Estimates from a network trained on simulations for possibly hypothetical materials (not calculations):

With ML-r2SCAN+rVV10 with HSE06 band edges, we obtain for the CaO(100) [Fm-3m]/Bi4Ge3O12(110) [I-43d] interface a ΔE_v (film relative to the substrate) of 0.47 eV.
With ML-r2SCAN+rVV10 with HSE06 band edges, we obtain for the CuPN2(110) [I-42d]/PbS(111) [Fm-3m] interface a ΔE_v (film relative to the substrate) of -1.03 eV.
With ML-r2SCAN+rVV10 with HSE06 band edges, we obtain for the Li2S(111) [Fm-3m]/GeTe(111) [Fm-3m] interface a ΔE_v (film relative to the substrate) of -1.91 eV.
With ML-r2SCAN+rVV10 with HSE06 band edges, we obtain for the ZnS(0001)A [P63mc]/Li2O(111) [Fm-3m] interface a ΔE_v (film relative to the substrate) of -0.15 eV.
Calculations on the WSe2(0001) [P63/mmc]/RbGeI3(110) [Pm-3m] interface with ML-r2SCAN+rVV10 with HSE06 band edges yield a ΔE_v (film relative to the substrate) of -0.17 eV.
Calculations on the InP(110) [F-43m]/CaAgP(10-10) [P-62m] interface with ML-r2SCAN+rVV10 with HSE06 band edges yield a ΔE_v (film relative to the substrate) of -1.25 eV.
Calculations on R-3m Sb2Te3(0001) on I-42m Zr3GeO8(101), fit 2 with ML-r2SCAN+rVV10 with HSE06 band edges yield a ΔE_v (film relative to the substrate) of 2.48 eV.
Calculations on the CuSbS2(001) [Pnma]/CdGeAs2(100) [I-42d] interface with ML-r2SCAN+rVV10 with HSE06 band edges yield a ΔE_v (film relative to the substrate) of -0.65 eV.
Calculations on C2/c Ta2O5(110) on P63/mmc WSe2(0001) with ML-r2SCAN+rVV10 with HSE06 band edges yield a ΔE_v (film relative to the substrate) of -1.87 eV.
With ML-r2SCAN+rVV10 with HSE06 band edges, we obtain for the Sr3P2O8(0001) [R-3m]/ZnSiO3(110) [C2/c] interface a ΔE_v (film relative to the substrate) of 1.84 eV.
Calculations on the ZnO2H2(001) [P212121]/ScPtSb(110) [F-43m] interface with ML-r2SCAN+rVV10 with HSE06 band edges yield a ΔE_v (film relative to the substrate) of -4.09 eV.
Calculations on P-3m1 HfS2(0001) on R-3m RbLaSe2(10-14) with ML-r2SCAN+rVV10 with HSE06 band edges yield a ΔE_v (film relative to the substrate) of -1.29 eV.